Machine-learning estimates, not calculations

Task: estimate the ML-predicted r2SCAN+rVV10 result for a film of YSi(010) on SrHfO$_3$(001) (remark: this method failed a lab check: work of separation).
Answer: ideal work of separation (W$_{sep}$) 1.4 J m-2

Q: What does ML-predicted r2SCAN+rVV10 give for Ca(001) on Sc-ended ScB2(11−21) (aluminium diboride structure) (remark: this method has passed no lab check, and failed one on pairs that react)?
A: The separation work is 1.3 J m-2.

Q: What does ML-predicted r2SCAN+rVV10 give for a film of AuZn(110) on FeAl$_6$(100)?
A: The ideal work of separation (W$_{sep}$) is 2.3 J m-2.

Q: What does ML-predicted r2SCAN+rVV10 give for a film of TaRu(101) on CdCN$_2$(01$\bar{1}$2) (remark: this method failed a lab check: work of separation)?
A: The ideal work of separation (W$_{sep}$) is 2.2 J m-2.

Q: What does ML-predicted r2SCAN+rVV10 give for a film of Ag$_2$SO$_4$(111) on BiOI(001)?
A: The ideal work of separation (W$_{sep}$) is 0.4 J m-2.

Q: What does ML-predicted r2SCAN+rVV10 give for a film of PbI$_2$(0001) on BaO(100)?
A: The ideal work of separation (W$_{sep}$) is 0.3 J m-2.

Q: What does ML-predicted r2SCAN+rVV10 give for Pm-3m ScAl3(111) on R-3m Bi2Te2S(0001) (remark: this method failed a lab check: work of separation)?
A: The ideal work of separation (W$_{sep}$) is 0.6 J m-2.

Q: What does ML-predicted r2SCAN+rVV10 give for a film of TaRu(101) on Nb(100)?
A: The ideal work of separation (W$_{sep}$) is 4.3 J m-2.

Q: What does ML-predicted r2SCAN+rVV10 give for P6322 Ni3N(0001) on I4/m Zr5Te4(110)?
A: The ideal work of separation (W$_{sep}$) is 2.3 J m-2.

Task: estimate the ML-predicted r2SCAN+rVV10 result for a film of SrRuO$_3$(010) on SnF$_4$(001) (remark: this method failed a lab check: work of separation).
Answer: ideal work of separation (W$_{sep}$) 1.2 J m-2

Task: estimate the ML-predicted r2SCAN+rVV10 result for Ta(110) deposited on MoN(10$\bar{1}$1) (δ-MoN type) (remark: this method has passed no lab check, and failed one on pairs that react).
Answer: separation work 4.6 J m-2

Q: What does ML-predicted r2SCAN+rVV10 give for Pna21 ZnCl2(110) on P63mc AlN(10-10)?
A: The ideal work of separation (W$_{sep}$) is 1.1 J m-2.

Task: estimate the ML-predicted r2SCAN+rVV10 result for a film of LiPd(0001) on CuAl(10$\bar{1}$).
Answer: ideal work of separation (W$_{sep}$) 3.2 J m-2

Task: estimate the ML-predicted r2SCAN+rVV10 result for a film of Cu(111) on Ti$_3$O(10$\bar{1}$1).
Answer: ideal work of separation (W$_{sep}$) 3.4 J m-2

Q: What does ML-predicted r2SCAN+rVV10 give for a film of Ni$_3$Se$_2$(10$\bar{1}$1) on CoGa(110)?
A: The ideal work of separation (W$_{sep}$) is 1.9 J m-2.

Task: estimate the ML-predicted r2SCAN+rVV10 result for a film of Ag$_2$GeO$_3$(001) on SnSe(100) [Pnma].
Answer: ideal work of separation (W$_{sep}$) 1.1 J m-2

Q: What does ML-predicted r2SCAN+rVV10 give for a film of Ru(0001) on PbF$_2$(111) (remark: this method failed a lab check: work of separation)?
A: The ideal work of separation (W$_{sep}$) is 0.9 J m-2.

Q: What does ML-predicted r2SCAN+rVV10 give for a film of HgCdTe$_2$(100) [zincblende (110)] on ZnF$_2$(110)?
A: The ideal work of separation (W$_{sep}$) is 0.6 J m-2.

Q: What does ML-predicted r2SCAN+rVV10 give for a film of Cs(110) on Ca$_2$Al$_2$O$_5$(010) (remark: this method failed a lab check: work of separation)?
A: The ideal work of separation (W$_{sep}$) is 0.6 J m-2.

Q: What does ML-predicted r2SCAN+rVV10 give for a film of TiB$_2$(0001) on VRh$_3$(111)?
A: The ideal work of separation (W$_{sep}$) is 5.8 J m-2.

Q: What does ML-predicted r2SCAN+rVV10 give for a film of Al(111) on Nb$_2$GaC(0001)?
A: The ideal work of separation (W$_{sep}$) is 3.9 J m-2.

Q: What does ML-predicted r2SCAN+rVV10 give for P21212 Pd7Se4(110) on P-3m1 Ta2C(0001)?
A: The ideal work of separation (W$_{sep}$) is 4 J m-2.

Task: estimate the ML-predicted r2SCAN+rVV10 result for a film of TaB$_2$(10$\bar{1}$1) on NbAs$_2$(20$\bar{1}$).
Answer: ideal work of separation (W$_{sep}$) 1.9 J m-2

Task: estimate the ML-predicted r2SCAN+rVV10 result for a film of SiO$_2$(001) [I$\bar{4}$2d] on BAs(100).
Answer: ideal work of separation (W$_{sep}$) 2.2 J m-2

Task: estimate the ML-predicted r2SCAN+rVV10 result for Be(0001) on Sn-ended Ti2SnC(0001) (211 MAX structure) (remark: this method has passed no lab check, and failed one on pairs that react).
Answer: separation work 1.6 J m-2

Q: What does ML-predicted r2SCAN+rVV10 give for a film of NiB(110) on Nd$_2$O$_2$S(0001) (remark: this method failed a lab check: work of separation)?
A: The ideal work of separation (W$_{sep}$) is 1.4 J m-2.

Q: What does ML-predicted r2SCAN+rVV10 give for a film of MoN(10$\bar{1}$0) on NiMnSb(110)?
A: The ideal work of separation (W$_{sep}$) is 2.5 J m-2.

Task: estimate the ML-predicted r2SCAN+rVV10 result for a film of Nb(111) on YIr$_2$(111).
Answer: ideal work of separation (W$_{sep}$) 4.5 J m-2

Q: What does ML-predicted r2SCAN+rVV10 give for a film of TiTc(111) on MgO(100) (remark: this method failed a lab check: work of separation)?
A: The ideal work of separation (W$_{sep}$) is 1.1 J m-2.

Q: What does ML-predicted r2SCAN+rVV10 give for a film of PaIr$_3$(100) on Ca$_2$AsI(10$\bar{1}$4) (remark: this method failed a lab check: work of separation)?
A: The ideal work of separation (W$_{sep}$) is 2.1 J m-2.

Task: estimate the ML-predicted r2SCAN+rVV10 result for P21/c MoO2(010) on Fm-3m Ba2MgWO6(111) (remark: this method failed a lab check: work of separation).
Answer: ideal work of separation (W$_{sep}$) 1 J m-2

Q: What does ML-predicted r2SCAN+rVV10 give for a film of Ag$_3$AsS$_4$(010) on Bi$_2$O$_2$Se(101)?
A: The ideal work of separation (W$_{sep}$) is 0.4 J m-2.